Within ML-DFT (r2SCAN), Y₃Fe₂Si₂ (R3m) is found to have a current spin polarization of 22 %. Within ML-DFT (r2SCAN), SrMg(SO₄)₂ (R-3) is found to have an effective hole mass for density of states calculations of 11 m₀. Within ML-r²SCAN+U, InVMo₂O₆ (R3) is found to have an atomic volume of 12 A^3/atom. Within ML-DFT (r2SCAN), Cr2Co3Pt9Rh2Au2 (R3m) is found to have a lowest Drude plasma frequency of 2.5 eV. Within ML-DFT (r2SCAN), Cu4Au3Zn (Immm) is found to have a N(E_F) with SOC of 0.28 per eV per atom. RaSr₃F₈ (Pm-3m) was studied in ML-DFT (r2SCAN), where its specific heat at constant volume at 298 K equals 0.44 kJ/(kg K). Cr23N6 (Fm-3m) was studied in ML-DFT (r2SCAN), where its P-wave velocity V_P equals 6.5 km s⁻¹. a Ti(10-10)/rock-salt NbN(100) stack was studied in ML-r²SCAN+rVV10, where its minimum atom–atom distance between film and substrate equals 2.0 Å. Sr2FeHf2O7 (P-421m) was studied in ML-r²SCAN+U and HSE06, where its highest polar longitudinal optical phonon frequency equals 773 cm⁻¹. Within ML-DFT (r2SCAN), CoTc₈ (I4/mmm) is found to have a volume dependence of the magnetic moment, ∂ln m/∂ln V of 4.1. YbVO₄ (C2/c) was studied in ML-DFT (r2SCAN), where its K/μ equals 2.3. La₂Si (P-62m) was studied in ML-DFT (r2SCAN), where its reflectivity (550 nm) equals 56 %. Within ML-r²SCAN+U, STlGaO4 (Imma) (at 300 K) is found to have a lattice part of the thermal conductivity along c of 0.9 W m-1 K-1. amorphous Si44Cu39Ti17 oxide was studied in ML-r²SCAN+rVV10 (remark: a learned potential made the glass), where its avg. CN of cations equals 4.3. Ca₆Y₂In₁₆Ru₄Pt₃S (Pmm2) was studied in ML-DFT (r2SCAN), where its stiffness coefficient c13 equals 53 GPa. C₉H₁₃AsIN₉S₃ (P-1) was studied in ML-r²SCAN+rVV10, where its stiffness coefficient c33 equals 19 GPa. CdBe₃S₄ (Pmn2₁) was studied in ML-hybrid DFT (HSE06), where its estimated energy gap including spin-orbit interaction equals 4.2 eV. Within ML-DFT (r2SCAN), amorphous Fe68B24Al8 (remark: a learned potential made the glass) is found to have a mean coordination number ⟨r⟩ of 12. Nd₃Bi₇ (Immm) was studied in ML-r²SCAN+rVV10, where its E_form (SOC) equals -0.6 eV/atom. Within ML-r²SCAN+D4, Ti₆MnCoTe₆P₅ (C2/m) is found to have a density of states at the Fermi level of 0.37 per eV per atom. Within ML-r²SCAN+rVV10 shifted to the HSE06 gap, Cs3Sr2PaS6 (C2/m) is found to have an Abbe number of 16. YbTi5Bi3 (Pnma) was studied in ML-DFT (r2SCAN), where its estimated energy gap including spin-orbit interaction equals 0.0 eV. MgSnTe (Cm) was studied in ML-r²SCAN+rVV10, where its absorptive part of the interband relative permittivity at 0.5 eV equals 3.3. B5Te2Pb4IO17 (Pnn2) was studied in ML-r²SCAN shifted to the HSE06 gap, where its Abbe number equals 28. A manganese substitutional on gallium (MnGa) in ordered Ga₀.₅Al₀.₅N (I-42d) (at the defect's most favorable μ limit) was studied in ML-r²SCAN with HSE06 band edges (remark: further charges may be stable), where its ΔE_f(q = +2) with the Fermi energy at the VBM equals -1.0 eV. Within ML-DFT-PBEsol, ordered Hf₀.₅Zr₀.₅ (Im-3m) is found to have an elastic modulus (E) of 99 GPa. C₁₄I₁₅O₂₂S₄Y₃ (P-1) was studied in ML-r²SCAN+rVV10, where its electron density-of-states effective mass equals 6 m₀. Ca₃NiNb₃ (C2/m) was studied in ML-DFT (r2SCAN), where its ρ_0λ product equals 28 ×10⁻¹⁶ Ω m². Within ML-DFT (r2SCAN), Sr2SiP3Ir4Pt3 (P312) is found to have a r.m.s. Fermi speed of 3.9 ×10⁵ m/s. Within ML-r²SCAN+rVV10, Sn₃Ge₃Te₂Se₄ (Immm) is found to have a L* of 86. Y2Co2Si (Immm) was studied in ML-DFT (r2SCAN), where its reflectivity (650 nm) equals 55 %. Within ML-DFT (r2SCAN), CaLa₂Cu₄Si₄ (Immm) is found to have an unscreened plasma energy of the conduction electrons of 3.2 eV.